| Compound | Functional | Remark | Conduction band lineup (PbZr₀.₂₅Sn₀.₇₅O₃ measured from CaSnO₃) [eV] |
|---|---|---|---|
| junction between CaSnO₃ and PbZrₓSn₁₋ₓO₃ (x = 0.25) (substrate: K₀.₅Ag₀.₅Ta₀.₂₅Nb₀.₇₅O₃(001)) | an ML model of a dielectric-dependent hybrid + spin-orbit coupling | this method failed a lab check | -0.24 |